About these data: all values are estimated by a machine-learned model of the named method and are neither calculated nor measured. Some random noise has been added.

Next is F at an interstitial site at the boundary between Si(001) and a film of Zr2Ag (remark: an idealized interface), where ML-estimated r2SCAN puts the energy of segregation (dopant at the optimal interface site minus dopant in the semiconductor) at about -2.3 eV.
If you need the interface segregation energy for the Zr_i defect sitting between the LaGe film and the Ge(001) surface (remark: an idealized interface), ML-estimated r2SCAN gives -2.5 eV.
Turning to an overlayer of Pd(111) on rhombohedral MoB2-type MoB2(10-14) with C at a coverage of 0.62 ML at the buried interface (remark: not checked against measurements), the ML-estimated r2SCAN interfacial work of separation (both surfaces relaxed, impurity retained by the one that binds it more strongly) amounts to 2.6 J/m2.
For reference, the ML-estimated HSE06 neutral binding energy (referenced to the two isolated neutral defects, positive if pairing is favoured) for a pair of adjacent defects in SiGe (F-43m) comprising Nb substituting for Si and the Li_i defect is 1.1 eV.
Using ML-estimated r2SCAN, we find that the interfacial work of separation for Rh(111) on rock salt-type VN(001) with 0.19 ML of H trapped beneath the film (remark: not checked against measurements) is 1.6 J/m².
Applied to Nb occupying one Zn site in the first coordination shell of an interstitial Hf atom in zinc-blende ZnTe, ML-estimated HSE06 gives the defect binding energy (pair and separate parts all uncharged, positive means bound) as about 1.58 eV.
ML-estimated r2SCAN | P at a site normally held by Si located at the SiGe(110)/Hf4CuSi4 boundary (remark: an idealized interface) | interface segregation energy (lowest-energy interface site minus semiconductor bulk site) | -1.5 eV
For the neutral binding energy (referenced to the two isolated neutral defects, positive if pairing is favoured) for the nearest-neighbour configuration of the P_Al substitutional defect and substitutional P on the Al site in AlN (P63mc), the ML-estimated HSE06 value is 0.58 eV.
The work of separation after relaxation that ML-estimated r2SCAN+rVV10 assigns to a layer of Cr(110) on a substrate of LiTaO3(10-10) (lithium niobate structure) with 9.9e14 S atoms per square centimetre sandwiched between them (remark: this method failed a lab check: a work of adhesion's change between two substrates) is 0.36 J/m².
For the In(101)/B-ended aluminium diboride-type TaB2(0001) stack with 4.0 atoms of Cl per square nanometre between the layers (remark: not checked against measurements), the ML-estimated r2SCAN relaxed film-substrate work of separation is 0.7 J/m².
